# Predictions of a model fitted to DFT for possibly hypothetical materials (not first-principles results)

When orthorhombic TaCo6Rh (Amm2, no. 38) is calculated with ML-DFT-r2SCAN, the atomic volume is 12.0 Å³ per atom.
We ran ML-DFT-r2SCAN on trigonal Mg3ZrAu2 (P-3m1, no. 164) and found that its interband imaginary permittivity ε″ at 1.25 eV is 30.5.
We ran ML-DFT-r2SCAN on orthorhombic Cr4P2O9 (Pbcn, no. 60) and found that its cohesive energy (E_coh) is 5.35 eV per atom.
We ran ML-r2SCAN+rVV10 shifted to the HSE06 gap on orthorhombic K2LiTl3Br12 (Pnna, no. 52) and found that its estimated excess of the optical onset over the energy gap is 0.106 eV.